# Predictions of a model fitted to DFT (not first-principles results)

formula & space group & theory & bulk modulus K [GPa] \\
\hline
Sr2Al8Ga12O29 & P21 & ML-r²SCAN & 101 \\